ML estimates for known or invented materials (not first-principles results):

## Sr$_{4}$W$_{3}$O$_{9}$ (P1)
ML-r2SCAN+rVV10 results
shear modulus: 64 GPa

## Sr$_{11}$Pr$_{6}$Nb$_{4}$Ni$_{3}$O$_{33}$ (P2/c)
ML-r2SCAN+U+rVV10 results
shear modulus: 65 GPa

## Na2Y2MgCdTe6 (P-1)
ML-r2SCAN+rVV10 results
shear modulus: 20.7 GPa

## CsZnAlF$_{6}$ (Pnma)
ML-r2SCAN meta-GGA results
shear modulus: 28.3 GPa

## CaCe$_{2}$N$_{3}$ (P6$_{3}$/mmc)
ML-r2SCAN meta-GGA results
shear modulus: 62 GPa

## BaLa$_{3}$Zn$_{4}$ (P4/mmm)
ML-r2SCAN meta-GGA results
shear modulus: 22.4 GPa

## Cr$_{3}$Mo$_{3}$WSO$_{16}$ (P$\bar{1}$)
ML-r2SCAN meta-GGA results
shear modulus: 46.0 GPa

## YAg$_{4}$PSe (P$\bar{4}$m2)
ML-r2SCAN meta-GGA results
shear modulus: 20.7 GPa